Surrogate-model predictions

{"formula": "Pm-3n Cr3Si(111) on Pm-3n Nb3Sn(111)", "xc": "surrogate r2SCAN+rVV10", "separation work [J/m^2]": 4.6}
{"formula": "tetragonal BaNb7O9(001) covered by rock-salt PaAs(100)", "xc": "surrogate r2SCAN+rVV10", "separation work [J/m^2]": 2.3}
{"formula": "rhombohedral NdAlO3(10-11) covered by orthorhombic Cu3Ge(100)", "xc": "surrogate r2SCAN+rVV10", "remark": "this method failed a lab check: work of separation", "separation work [J/m^2]": 0.8}
{"formula": "orthorhombic Hf3AlN(001) covered by rhombohedral Bi(01-12)", "xc": "surrogate r2SCAN+rVV10", "separation work [J/m^2]": 2.1}